ML-r2SCAN meta-GGA gives C₂₄H₂₄In₂S₆ in P-1 a band gap Eg neglecting spin-orbit coupling (r2SCAN) of 2.60 eV. ML-r²SCAN+U predicts that Ce₂SeF₄ in R-3m has a highest long-wavelength LO phonon frequency ωLO of 414 cm^-1. ML-r²SCAN+U predicts that Cr₆NiGeTe₂O₁₉ in P1 has a universal anisotropic index of 0.49. ML-r2SCAN meta-GGA predicts that Li₃Zr₄Cu₂Sb₃Ru in Immm has an imaginary part of the dielectric function at 633 nm of 18.1. ML-r²SCAN+rVV10 gives ordered Mg₀.₅Cd₀.₅In₂Se₄ in F-43m a D_calc of 5.55 g cm⁻³. ML-r²SCAN and r²SCAN+rVV10 gives Ba3SrCa2Te6 in C2/m a wavenumber of the highest-lying longitudinal polar phonon of 191 cm^-1. ML-r2SCAN meta-GGA predicts that FeCoNi₂B₂ in Cmmm has a bulk modulus of elasticity of 243 GPa. ML-r2SCAN meta-GGA predicts that the (010) surface of Y4MgSc2Ni2F24 in Pca21 has a mean in-plane tensile surface stress of 0.49 N/m.